# Output of a DFT surrogate for real and hypothetical materials

melt-quenched amorphous Ga26Sb5Te54Se15 (at.%) | ML-r²SCAN+D3 (remark: a learned potential made the glass) | estimated gap without tail states 1.13 eV